Estimated by a model fitted to DFT

[surrogate r2SCAN] ZrN in Fm-3m, Si on N moving with a neighbouring V_N, rock-salt: activation energy for migration = 4.16 eV
[surrogate r2SCAN] zinc-blende ZnSe, interstitial Pt [0]: kinetic barrier to long-range diffusion = 0.66 eV
[estimated HSE06 hybrid DFT] cubic Ca1 F2 in Fm-3m, defect pair of a vanadium interstitial defect and a Cl-for-F substitution (remark: shallow levels aren't counted): trap depth Ec − Et (1+/2+) = 4.14 eV
[ML-predicted HSE06] bulk hexagonal BN, Fe_B-Si_B complex: neutral binding energy = 1.67 eV
[surrogate HSE06] α-quartz SiO2, S in place of one O atom beside Ag on the Si site (remark: shallow levels aren't counted): (+3/+2) level measured from the valence band maximum = 0.64 eV
[ML-predicted HSE06] zinc-blende GaSb, Li_i interstitial beside substitutional Cl on the Sb sublattice: binding energy (positive if they attract) (Cl_Sb(0) + Li_i(+1) → Cl_Sb–Li_i(+1)) = 0.34 eV
[estimated HSE06] alpha-Al2O3 in R-3c, nearest-neighbour pair of the P-on-O substitution and one Cl atom in place of a host O atom (remark: shallow levels aren't counted): ε(+6/+5) above the valence band maximum = 0.35 eV
[ML-predicted HSE06] bixbyite In2O3 in Ia-3, Sr_In-K_i pair (remark: shallow levels aren't counted): +1/0 charge-state transition energy above the VBM = 0.36 eV
[estimated HSE06] o-HfO2 in Pca21, La at a Hf site paired with Lu on the Hf site: neutral-state association energy = 0.73 eV
[ML-predicted HSE06] zinc-blende ZnS, Lu_Zn-Se_S pair: stabilization energy of the pair in Lu_Zn(+1) + Se_S(0) → Lu_Zn–Se_S(+1) = 0.07 eV
[surrogate HSE06] germanium, Re in interstitial configuration, q = +3: migration barrier = 1.26 eV
[surrogate HSE06] 2H-WSe2 in P63/mmc, nearest-neighbour pair of Nb occupying one W site and the La-on-W substitution (remark: shallow levels aren't counted): distance of the 0/-1 level below the conduction band = 0.91 eV
[estimated HSE06] zinc-blende GaAs, interstitial Fe beside substitutional Fe on the Ga sublattice (remark: shallow levels aren't counted): +1/0 level relative to the VBM = 0.23 eV
[ML-estimated HSE06] wurtzite ZnO, nearest-neighbour configuration of Sr substituting for Zn and substitutional Cl on the O site: binding energy with pair and constituents neutral = -0.06 eV
[ML-estimated HSE06] 2H-WS2, one Be atom in place of a host W atom with K substituting for W as its nearest neighbour: binding energy (positive if they attract) (Be_W(0) + K_W(0) → Be_W–K_W(0)) = 2.54 eV
[ML-estimated HSE06] bixbyite Sc2O3, F_O substitutional defect paired with a single Sn atom replacing Sc at nearest-neighbour distance: reaction energy gain for F_O(+1) + Sn_Sc(+1) → F_O–Sn_Sc(+2) = -0.36 eV
[surrogate HSE06] zircon, ZrSiO4, Be_Zr-Hf_Si pair (remark: shallow levels aren't counted): transition level above valence band (+2/+1) = 0.08 eV
[ML-estimated HSE06] MgO in Fm-3m, complex of Ag in place of one Mg atom and a Cu atom at an interstitial site: binding energy (attraction positive) for Ag_Mg(+1) + Cu_i(+2) → Ag_Mg–Cu_i(+3) = -0.24 eV
[ML-predicted HSE06] 4H-SiC in P63mc, one Mg atom in place of a host C atom directly beside an extra O atom between lattice sites: energy lowering upon pairing, Mg_C(-1) + O_i(0) → Mg_C–O_i(-1) = 1.53 eV
[surrogate HSE06] rhombohedral LaAlO3, B_Al-Ga_La complex: binding energy of the complex formed via B_Al(+1) + Ga_La(+1) → B_Al–Ga_La(+2) = 0.49 eV
[estimated HSE06] α-SnO in P4/nmm, interstitial Co in the first coordination shell of one C atom in an interstitial position: binding energy when E_F lies at the valence band's top = -0.41 eV
[ML-predicted HSE06] β-Ga2O3, Y_Ga substitutional defect directly beside Mo occupying one Ga site: binding energy at E_F = mid-gap = 0.06 eV
[ML-HSE06] 2H-MoS2 in P63/mmc, B on the Mo site next to Sn on the Mo site: stabilization energy of the pair in B_Mo(-1) + Sn_Mo(-1) → B_Mo–Sn_Mo(-2) = 0.28 eV
[estimated HSE06] wurtzite GaN in P63mc, nearest-neighbor pair of substitutional silicon on the gallium sublattice and a lanthanum atom occupying a gallium site: binding energy (positive if they attract) (La_Ga(0) + Si_Ga(+1) → La_Ga–Si_Ga(+1)) = 0.21 eV